Machine-learning estimates, not calculations

Within ML-predicted r2SCAN+rVV10, the orthorhombic InS (100)/tetragonal BiOBr (001) interface is found to have a work of separation per unit area of 0.2 J/m2.
P42/mnm RuO2(100) on R-3m TlBiTe2(0001) was studied in ML-predicted r2SCAN+rVV10 (remark: this method failed a lab check: work of separation), where its work of separation per unit area equals 0.8 J/m2.
the Ir (111)/TiAl-terminated Ti3AlN (001) (antiperovskite structure) interface was studied in ML-predicted r2SCAN+rVV10 (remark: this method has passed no lab check, and failed one on pairs that react), where its interface separation energy equals 5 J/m2.
Within ML-predicted r2SCAN+rVV10, the cubic SrSe (100)/cubic CdO (100) interface is found to have a work of separation per unit area of 0.7 J/m2.
the tetragonal Hf3Si2 (110)/cubic Co2MnGa (110) interface was studied in ML-predicted r2SCAN+rVV10, where its work of separation per unit area equals 4.1 J/m2.
the orthorhombic Cu2SnTe3 (101)/cubic Nb3Ge (111) interface was studied in ML-predicted r2SCAN+rVV10, where its work of separation per unit area equals 2.9 J/m2.
the hexagonal YB2 (11-20)/cubic Ir (100) interface was studied in ML-predicted r2SCAN+rVV10, where its work of separation per unit area equals 4.7 J/m2.
the trigonal HfTe2 (0001)/orthorhombic FeAs2 (010) interface was studied in ML-predicted r2SCAN+rVV10 (remark: this method failed a lab check: work of separation), where its work of separation per unit area equals 0.3 J/m2.
Within ML-predicted r2SCAN+rVV10, the monoclinic Ta2O5 (100)/orthorhombic ScAlN2 (010) [wurtzite (10-10)] interface is found to have a work of separation per unit area of 2 J/m2.
P42/mnm Ti2N(111) on P-6m2 MoC(10-10) was studied in ML-predicted r2SCAN+rVV10, where its work of separation per unit area equals 5.3 J/m2.
Within ML-predicted r2SCAN+rVV10, Pnma PdSi(011) on P63/m Nb3Se4(11-20) is found to have a work of separation per unit area of 1 J/m2.
Within ML-predicted r2SCAN+rVV10, P6/mmm YGa2(10-11) on R-3m PtCoO2(01-12) is found to have a work of separation per unit area of 2.4 J/m2.
Within ML-predicted r2SCAN+rVV10, the cubic YSe (100)/tetragonal GeO2 (100) interface (remark: this method failed a lab check: work of separation) is found to have a work of separation per unit area of 2.3 J/m2.
the orthorhombic Ir2Si (100)/hexagonal TiB2 (10-12) interface was studied in ML-predicted r2SCAN+rVV10, where its work of separation per unit area equals 5.3 J/m2.
the hexagonal NbSi2 (0001)/cubic CuI (111)B interface was studied in ML-predicted r2SCAN+rVV10 (remark: this method failed a lab check: work of separation), where its work of separation per unit area equals 1.3 J/m2.
the cubic NbRh3 (111)/tetragonal Pa (110) interface was studied in ML-predicted r2SCAN+rVV10, where its work of separation per unit area equals 5 J/m2.